orthorhombic Y-Zn-Ag compound Y$_4$ZnAg$_3$ [Imm2] | ML-r²SCAN | formation energy -0.29 eV atom⁻¹
orthorhombic molybdenum platinum boride (Mo$_3$Pt$_2$B$_4$) [Immm] | ML-r²SCAN | estimated VBM–CBM gap 0.00 eV
orthorhombic YScZr$_4$La$_6$N$_6$ [Pmm2], (100)-oriented surface | ML-r²SCAN | E$_{surf}$ 0.93 J/m²
MgP2O6 [Pbcn] | ML-r²SCAN | static k value 6.45